Properties predicted by machine learning for possibly hypothetical materials:

Calculations on Co with P in solid solution (750 K) with ML-r²SCAN yield a free energy of segregation to grain boundaries of -0.85 eV.
Calculations on Ba in Ta at 400 K with ML-r²SCAN yield a free energy of segregation to grain boundaries of -1.71 eV.
With ML-r²SCAN, we obtain for S in Cu at 700 K a free energy of segregation to grain boundaries of -0.96 eV.
With ML-r²SCAN, we obtain for Co with O in solid solution (700 K) a free energy of segregation to grain boundaries of -1.01 eV.